Formula  Symmetry  Case  Method  Remark  Result
silver indium selenide AgInSe2  I-42d, no. 122  temperature: 300  ML-r²SCAN+rVV10  -  average LTC at 300 K excluding isotope scattering, from r2SCAN Boltzmann transport calculations 0.66 W/(m K)
Mn3Au5  Cmmm  -  ML-r2SCAN  -  formation energy per atom -0.27 eV atom⁻¹
In2O3-Al2O3-MgO-SnO2 glass (26 mol% Al2O3, 24.4 mol% MgO and 13 mol% SnO2, balance In2O3)  -  -  ML-r²SCAN+rVV10  a learned potential made the glass  density 5.33 g/cm3
rubidium indium telluride RbInTe  Pnma, no. 62  bismuth substitutional on indium (Bi_In)  ML-HSE06  further charges may be stable  (-/0) charge transition level above the VBM 1.12 eV